These calculated values have been blurred a little, so none is exact

approximate HSE06 run on ferroelectric orthorhombic HfO2, V_O–Y_Hf center finished: (+1/0) charge transition level above the VBM = 3.8 eV
approximate HSE06 run on 4H-SiC, V_C–Mg_Si center (remark: at or just beyond a band edge in HSE06) finished: (+2/+1) charge transition level above the VBM = -0.33 eV